Surrogate-model predictions

ML-HSE06 hybrid DFT predicts that Al substituting for In neighboring Mo substituting for In in c-indium oxide has a binding energy (positive if they attract) (Al_In(0) + Mo_In(+1) → Al_In–Mo_In(+1)) of 0.01 eV.